A fitted model's guesses for materials that may not exist.

Q: What does ML-r²SCAN+rVV10 give for a film of TiN(001) on Ta2Si(101) (CuAl2 structure) (remark: this method failed a lab check)?
A: The work of separation W_sep is 2.73 J/m².

Q: What does ML-r²SCAN+rVV10 give for a film of Ag(001) on Mo-terminated MoC(0001) (tungsten carbide structure) (remark: this method failed a lab check)?
A: The work of separation W_sep is 2.91 J/m².